Learned estimates of DFT results for known or invented materials (not calculations):

crystal  space group  case  functional  remark  result
Ba2Ca3Sn2As6  P2/m  -  ML-r²SCAN  -  formation energy per atom -1.05 eV atom⁻¹
Rb2K2SiO4  P-1  -  ML-r²SCAN  -  Tr(κL)/3 of the isotopically pure material at room temperature (BTE, r2SCAN functional) 0.79 W m⁻¹ K⁻¹
Ir2Ag4Mg3  C222  -  ML-r²SCAN  -  ħω_p 4.55 eV
crystalline IrLu/a-HfO2 stack, with 2 interfacial O atoms per nm²  -  -  ML-r²SCAN  a learned potential made the glass; this method failed a lab check  effective gate work function φm,eff 3.72 eV
RhPd2Ir2Ni7La2  Cmmm  -  ML-LDA  -  predicted energy gap 0.00 eV
Ga7ScP8  Cm  -  ML-r2SCANh  without LO-TO splitting  highest optical phonon frequency at Γ 408 cm⁻¹
Pt2PdLa4  R-3m  -  ML-r²SCAN  -  elastic shear modulus 16.8 GPa
Zn2SiO4  Pbca  interstitial H  an ML model of the study of a defect (r2SCAN, against HSE06's band edges)  further charges may be stable  formation energy of the defect with the Fermi level at mid-gap, under growth conditions that favour it 0.34 eV
Ca9Dy2YSc3S18  R-3c  -  ML-r2SCAN+rVV10  without LO-TO splitting  highest optical phonon frequency at Γ 364 cm⁻¹
Ru3CrTi4(112) slab  P4/mmm  -  ML-r²SCAN  -  surface energy γ 2.71 J/m2
P3221 SiO2(10-10) on P21/c As2Se3(010)  -  -  ML-r2SCAN+rVV10 with HSE06 band edges  -  valence band offset of SiO2 with respect to As2Se3 -3.54 eV
a-Al71P15Nb14  -  -  ML-r²SCAN  a learned potential made the glass; the modulus is about 15% above a fully relaxed glass's  elastic modulus (E) 117 GPa